# Machine-learning estimates (not simulated directly)

With ML-r2SCAN meta-GGA, we obtain for a ScV electrode on a-SiO$_2$ (remark: a learned potential made the glass; this method failed a lab check) an effective work function of 3.3 eV. With ML-r2SCAN meta-GGA, we obtain for a crystalline IrNi electrode on a-HfO$_2$ (remark: a learned potential made the glass; this method failed a lab check) an effective work function of 4.9 eV. With ML-r2SCAN meta-GGA, we obtain for a ZrBe electrode on a-HfO$_2$, with 7 O/nm² at the interface (remark: a learned potential made the glass; this method failed a lab check) an effective work function of 3.6 eV. With ML-r2SCAN meta-GGA, we obtain for crystalline ReRu on amorphous HfO2 with 7 O/nm² between them (remark: a learned potential made the glass; this method failed a lab check) an effective work function of 5.3 eV. With ML-r2SCAN meta-GGA, we obtain for a crystalline HfN electrode on a-HfO$_2$ (remark: a learned potential made the glass; this method failed a lab check) an effective work function of 3.5 eV. With ML-r2SCAN meta-GGA, we obtain for a Sn$_3$Tl electrode on a-HfO$_2$ (remark: a learned potential made the glass; this method failed a lab check) an effective work function of 4.1 eV. With ML-r2SCAN meta-GGA, we obtain for W3V on amorphous HfO2 (remark: a learned potential made the glass; this method failed a lab check) an effective work function of 3.8 eV. With ML-r2SCAN meta-GGA, we obtain for a crystalline ZnZrN$_2$ electrode on a-HfO$_2$ (remark: a learned potential made the glass; this method failed a lab check) an effective work function of 4.0 eV. With ML-r2SCAN meta-GGA, we obtain for largely disordered Sr3Nb on amorphous HfO2 (remark: a learned potential made the glass; this method failed a lab check) an effective work function of 3.3 eV. Calculations on a TaIr electrode on a-HfO$_2$ with ML-r2SCAN meta-GGA (remark: a learned potential made the glass; this method failed a lab check) yield an effective work function of 4.0 eV. Calculations on an InTi electrode on a-HfO$_2$, with 2 O/nm² at the interface with ML-r2SCAN meta-GGA (remark: a learned potential made the glass; this method failed a lab check) yield an effective work function of 3.8 eV. With ML-r2SCAN meta-GGA, we obtain for a crystalline Ru$_3$WC$_4$ electrode on a-HfO$_2$, with 2 O/nm² at the interface (remark: a learned potential made the glass; this method failed a lab check) an effective work function of 4.7 eV. Calculations on crystalline MoV on amorphous Al2O3 with 4.5 O/nm² between them with ML-r2SCAN meta-GGA (remark: a learned potential made the glass; this method failed a lab check) yield an effective work function of 4.3 eV. Calculations on a Ta$_3$Re electrode on a-HfSiO$_4$ with ML-r2SCAN meta-GGA (remark: a learned potential made the glass; this method failed a lab check) yield an effective work function of 4.1 eV. With ML-r2SCAN meta-GGA, we obtain for a ZrPb$_3$ electrode on a-Al$_2$O$_3$ (remark: a learned potential made the glass; this method failed a lab check) an effective work function of 4.0 eV. With ML-r2SCAN meta-GGA, we obtain for crystalline MoScN2 on amorphous SiO2 (remark: a learned potential made the glass; this method failed a lab check) an effective work function of 3.4 eV.